Estimates, from a fitted model

Columns: ML-estimated specific electrical resistance [μΩ cm]; ML-estimated melting temperature [kelvins]; ML-estimated Debye temperature Θ_D [K]; ML-estimated volume per atom [Å³]
CeAl4Ge2Pd = 57 1400 340 19.43
WNb$_{2}$ = 11.7 2700 310 17.21
Y4Re6O19 = 272 1900 440 11.98
KEuFe4HoAs5 = 369 1500 240 20.0
Ba$_{0.95}$Y$_{0.05}$Cu$_{2}$Ge$_{2}$ = 27.5 1300 290 20.2
Sr0.75Ca0.25Co1.29Ni0.58As2 = 75 1300 260 18.38
Ti$_{6}$Ge$_{7}$Ni$_{16}$ = 433 1500 360 12.65
Cr5SiRu2 = 154 1900 500 12.37